Neural-network predictions for possibly hypothetical materials (not first-principles results):

Calculations on olivine-type CdLiPO4(100) (from the bulk band edges) with ML-r2SCAN yield an ionisation energy of 6.22 eV. With ML-r2SCAN+rVV10, we obtain for paired Cl-on-O and O-on-Cl antisites in monoclinic Gd2BrClO2 in No. 4 (charge: 0) an E_f (close antisite pair) of 3.11 eV. Calculations on Fd-3m HfW2(100) on Pcca BiGaO3(001) with ML-r2SCAN+rVV10 with HSE06 band edges (remark: this method failed a lab check) yield an electron Schottky barrier of 0.64 eV. Calculations on migration of the selenium interstitial in hexagonal Cu3Al5Te3Se6 in No. 169 (path: the easiest) with ML-HSE06 on a learned potential's paths yield a migration energy barrier of 0.56 eV. Calculations on monoclinic PtCaF5 in No. 11 with ML-r2SCAN yield a modulus of rigidity of 21.5 GPa. With ML-HSE06, we obtain for MgNb5FeGeC2 in I-4m2 a predicted band-gap energy of 0.00 eV. Calculations on glassy Si0.83Sr0.09Sc0.08O1.16N0.474 with an ML model of a learned potential yield a density (d) of 2.82 g/cm^3. With ML-r2SCAN with HSE06 band edges, we obtain for a substitutional niobium impurity at the hafnium site in monoclinic Hf2BaO5 in No. 12 (remark: further charges may be stable) a charge-state transition level (0/-) referenced to the VBM of 4.48 eV. Calculations on the Ce(001)/baddeleyite-type HfO2(001) interface with ML-r2SCAN+rVV10 with HSE06 band edges yield an electron Schottky barrier of 1.12 eV. Calculations on Mg4TeO7 in F-43m with ML-r2SCAN (remark: without LO-TO splitting) yield a highest Γ-point phonon frequency of 746 cm-1. Calculations on tetragonal AuPd4Ca5(212) in No. 123 with ML-r2SCAN yield a surface formation energy of 0.84 J/m^2. With ML-r2SCAN, we obtain for rhombohedral CoGd6SO13(2-1-16) in No. 148 an ionisation energy of 4.57 eV. With ML-r2SCAN with hybrid band edges, we obtain for amorphous Sm0.9Al0.1O1.09N0.27 on GaN (remark: a learned potential made the glass; this method failed a lab check; 4f levels left out) a conduction-band offset ΔE_c (barrier for electrons) of 1.02 eV. With ML-r2SCAN+rVV10, we obtain for AmBr2 in P21/c an electron effective mass of 0.43 m₀. With ML-r2SCAN, we obtain for BaCa6 in C2/m a predicted band-gap energy of 0.00 eV. With ML-r2SCAN, we obtain for crystalline Re on HfSiO4 (remark: a learned potential made the glass) an unrelaxed work of separation of 1.24 J/m^2. Calculations on WRh3 on SiGe(001) with ML-r2SCAN yield an interface energy per unit area of -0.43 J/m^2. With ML-r2SCAN, we obtain for Cd3Ir on HfO2 (remark: a learned potential made the glass; this method failed a lab check) an effective gate work function φ_m,eff of 3.82 eV. With ML-r2SCAN with HSE06's shift, we obtain for glassy 80.2SiO2-15.6B2O3-4.2P2O5 (mol%) (remark: a learned potential made the glass; this method failed a lab check) a predicted Tauc band gap of 8.14 eV. Calculations on monoclinic PdCuZnF8 in No. 12 with ML-r2SCAN yield a modulus of rigidity of 26.9 GPa. With ML-r2SCAN, we obtain for BePd on In2AsP(001) an interface energy per unit area of 0.76 J/m^2. With ML-r2SCAN on a learned potential's paths, we obtain for phosphorus vacancy hopping in hexagonal WP2 in No. 180 (path: the easiest) a migration energy barrier of 0.77 eV. Calculations on monolayer WSSe (S side down) on Al(111) with ML-r2SCAN+rVV10 with HSE06 band edges (remark: this method failed a lab check) yield an electron Schottky barrier of 0.38 eV. Calculations on a two-layer ScBr3 slab with ML-r2SCAN+rVV10 (remark: this method failed a lab check) yield an ideal work of separation of 0.179 J/m^2.